Rough figures, taken from calculations and perturbed at random.

Estimated binding energy (positive if they attract) (between neutral defects) for the B-Al pair (B_Si–Al_Si) in 4H-SiC (P63mc, no. 186) (approximate HSE06): about 0.7 eV.
The approximate HSE06 result for the binding energy (positive if they attract) (between neutral defects) of the B-Al pair (B_C–Al_Si) in 3C-SiC (F-43m, no. 216) (remark: Al_Si(0) may not be converged) is about 1.09 eV.
If you need the binding energy (positive if they attract) (between neutral defects) for the Ti-B pair (Ti_Si–B_Si) in beta-Si3N4, approximate HSE06 gives 0.2 eV.
Approximate HSE06 binding energy (positive if they attract) (between neutral defects) for Mg on Ga's site next to Si on Ga's site in zinc-blende GaP (F-43m): about 2.34 eV.
With approximate HSE06, the binding energy (positive if they attract) (between neutral defects) for the S-As pair (S_Si–As_Si) in diamond cubic Si (Fd-3m, no. 227) is about 1.58 eV.
Entry for the N-Al pair (N_Si–Al_Si) in diamond cubic Si: approximate HSE06 binding energy (positive if they attract) (between neutral defects) = 2.0 eV.
The predicted binding energy (positive if they attract) (between neutral defects) for As on Ge's site next to a vacancy of Ge in rutile GeO2 (P42/mnm) (remark: the host may rearrange around As_Ge–v_Ge(0); As_Ge–v_Ge can rearrange into a lower defect; v_Ge(0) can rearrange into a lower defect; the host may rearrange around v_Ge(0); v_Ge can rearrange into a lower defect), using approximate HSE06, is about 3.17 eV.
The binding energy (positive if they attract) (between neutral defects) for the vacancy-Ta pair (V_Sn–Ta_Sn) in rutile SnO2 (P42/mnm, no. 136) (remark: the host may rearrange around Ta_Sn–v_Sn(0); Ta_Sn–v_Sn can rearrange into a lower defect; v_Sn(0) can rearrange into a lower defect; the host may rearrange around v_Sn(0); v_Sn can rearrange into a lower defect), according to approximate HSE06, is 2.68 eV.
The approximate HSE06 number for the binding energy (positive if they attract) (between neutral defects) of Al on Si's site next to B on Si's site in 4H-SiC (P63mc) is 0.65 eV.
Approximate HSE06 puts the binding energy (positive if they attract) (between neutral defects) for the Y-P pair (Y_Zr–P_Si) in tetragonal ZrSiO4 (I41/amd, no. 141) at about 6.23 eV.
For reference, the approximate HSE06 binding energy (positive if they attract) (between neutral defects) for the N-H pair (N_i–H_i) in monoclinic HfO2 (remark: H_i–N_i can rearrange into a lower defect; N_i can rearrange into a lower defect) is 3.77 eV.
Note on the Si-Pt pair (Si_i–Pt_Si) in c-Si (remark: Pt_Si–Si_i(0) has rearranged away from the named sites): binding energy (positive if they attract) (between neutral defects) with approximate HSE06 is about 3.63 eV.
For reference, the approximate HSE06 binding energy (positive if they attract) (between neutral defects) for the vacancy-Mg pair (V_As–Mg_Ga) in zinc-blende GaAs (remark: v_As can rearrange into a lower defect) is 1.86 eV.
